Q: What does ML-r2SCAN+rVV10 give for glassy Al0.67Lu0.19Mg0.09La0.05O1.455 (remark: a learned potential made the glass)?
A: The mass density ρm is 4.69 g/cm3.

Task: estimate the ML-r2SCAN+rVV10 result for glassy HfZrOxNy (Hf:Zr = 51:49, O:N = 23:77) (remark: a learned potential made the glass).
Answer: mass density ρm 7.94 g/cm3

Task: estimate the ML-r2SCAN+rVV10 result for amorphous In68Si14Ga13La5 oxide (remark: a learned potential made the glass).
Answer: mass density ρm 6.06 g/cm3

Task: estimate the ML-DFT-r2SCAN result for melt-quenched amorphous Y0.37Ta0.28B0.35 (remark: a learned potential made the glass).
Answer: mass density ρm 7.58 g/cm3

Task: estimate the ML-DFT-r2SCAN result for melt-quenched amorphous Co0.69Hf0.09B0.22 (remark: a learned potential made the glass).
Answer: mass density ρm 9.41 g/cm3

Q: What does ML-r2SCAN+rVV10 give for glassy Ga0.11Ge0.25Te0.33Se0.31 (remark: a learned potential made the glass)?
A: The mass density ρm is 4.99 g/cm3.

Q: What does ML-r2SCAN+rVV10 give for amorphous In37Sn34Mg19W10 oxide (remark: a learned potential made the glass)?
A: The mass density ρm is 6.36 g/cm3.

Task: estimate the ML-r2SCAN+rVV10 result for amorphous Ge35Se47Te18 (remark: a learned potential made the glass).
Answer: mass density ρm 4.60 g/cm3

Task: estimate the ML-r2SCAN+rVV10 result for amorphous Ge38Ga9Se53 (remark: a learned potential made the glass).
Answer: mass density ρm 4.75 g/cm3

Task: estimate the ML-r2SCAN+rVV10 result for amorphous Si53Cu47 oxide (remark: a learned potential made the glass).
Answer: mass density ρm 3.31 g/cm3

Q: What does ML-r2SCAN+rVV10 give for amorphous Hf87Nb7Co6 oxide (remark: a learned potential made the glass)?
A: The mass density ρm is 9.00 g/cm3.

Task: estimate the ML-r2SCAN+rVV10 result for glassy Ge0.22Te0.08Se0.7 (remark: a learned potential made the glass).
Answer: mass density ρm 4.30 g/cm3

Task: estimate the ML-DFT-r2SCAN result for melt-quenched amorphous Fe0.41Co0.37B0.22 (remark: a learned potential made the glass).
Answer: mass density ρm 7.78 g/cm3

Task: estimate the ML-DFT-r2SCAN result for glassy Mo0.79Hf0.14N0.07 (remark: a learned potential made the glass).
Answer: mass density ρm 10.51 g/cm3

Q: What does ML-r2SCAN+rVV10 give for glassy Sn0.76Zn0.17Ga0.07O1.795 (remark: a learned potential made the glass)?
A: The mass density ρm is 6.41 g/cm3.

Task: estimate the ML-DFT-r2SCAN result for glassy Mo0.45Ti0.14B0.41 (remark: a learned potential made the glass).
Answer: mass density ρm 7.62 g/cm3

Task: estimate the ML-r2SCAN+rVV10 result for glassy La0.5Sb0.12Se0.38 (remark: a learned potential made the glass).
Answer: mass density ρm 6.05 g/cm3

Q: What does ML-r2SCAN+rVV10 give for glassy Hf0.37La0.27Si0.18Zr0.18O1.865 (remark: a learned potential made the glass)?
A: The mass density ρm is 6.61 g/cm3.

Q: What does ML-r2SCAN+rVV10 give for glassy SiLaOxNy (Si:La = 84:16, O:N = 50:50) (remark: a learned potential made the glass)?
A: The mass density ρm is 3.51 g/cm3.

Q: What does ML-r2SCAN+rVV10 give for glassy Ta0.7Zn0.21Zr0.09O2.14 (remark: a learned potential made the glass)?
A: The mass density ρm is 7.31 g/cm3.

Q: What does ML-r2SCAN+rVV10 give for glassy Nb0.53Ti0.37W0.1O2.365 (remark: a learned potential made the glass)?
A: The mass density ρm is 4.37 g/cm3.

Q: What does ML-r2SCAN+rVV10 give for glassy La0.59Ba0.41O1.295 (remark: a learned potential made the glass)?
A: The mass density ρm is 5.77 g/cm3.

Task: estimate the ML-r2SCAN+rVV10 result for amorphous Bi48Si42Cu10 oxide (remark: a learned potential made the glass).
Answer: mass density ρm 6.10 g/cm3

Q: What does ML-r2SCAN+rVV10 give for glassy Si0.56Hf0.44O2 (remark: a learned potential made the glass)?
A: The mass density ρm is 5.08 g/cm3.

Task: estimate the ML-r2SCAN+rVV10 result for amorphous Ta53Y47 oxide (remark: a learned potential made the glass).
Answer: mass density ρm 6.98 g/cm3

Task: estimate the ML-r2SCAN+rVV10 result for amorphous Ge75La25 oxynitride with 44% N (remark: a learned potential made the glass).
Answer: mass density ρm 5.27 g/cm3

Task: estimate the ML-r2SCAN+rVV10 result for glassy Zr0.44Ta0.39Al0.17O2.11 (remark: a learned potential made the glass).
Answer: mass density ρm 6.28 g/cm3

Task: estimate the ML-r2SCAN+rVV10 result for amorphous B15S41As14Al30 (remark: a learned potential made the glass).
Answer: mass density ρm 2.77 g/cm3

Task: estimate the ML-r2SCAN+rVV10 result for glassy Hf0.36Zr0.27Al0.24Y0.13O1.815 (remark: a learned potential made the glass).
Answer: mass density ρm 6.57 g/cm3

Task: estimate the ML-r2SCAN+rVV10 result for glassy Ga0.25Ge0.4As0.35 (remark: a learned potential made the glass).
Answer: mass density ρm 5.25 g/cm3

Q: What does ML-r2SCAN+rVV10 give for amorphous Si48Hf42Ca10 oxide (remark: a learned potential made the glass)?
A: The mass density ρm is 5.20 g/cm3.

Q: What does ML-r2SCAN+rVV10 give for glassy Hf0.43Ti0.38Zn0.19O1.81 (remark: a learned potential made the glass)?
A: The mass density ρm is 6.89 g/cm3.